## Sr2LaRhCu6 (P21/c), neutral Cu vacancy, Cu-rich
ML-r2SCAN results
E_form: 0.43 eV

## Zr2CaN (P63/mmc), neutral N vacancy, N-rich
ML-r2SCAN results
E_form: 4.40 eV